Estimates, from a fitted model

For each compound: ML-estimated C_11 [gigapascals]; ML-estimated average volume per atom [Å^3]; ML-estimated Debye temperature [K]; ML-estimated shear modulus [gigapascals]
Ag(HS)$_2$, 32.9 15.96 190 8.1
CsRb$_2$Ca$_3$H$_9$, 54 19.23 300 17.3
SbAlFe, 163 18.03 350 52
Tl$_{0.95}$K$_{0.05}$CdF$_3$, 95 16.95 220 21.0
Fe$_{0.28}$Ni$_{3.72}$, 261 10.97 460 85
Mg2Ti4Si4Ge, 226 15.85 540 79
CrNiPt, 317 12.92 380 108
RbNiBi$_2$I$_9$, 26.5 40.7 110 6.6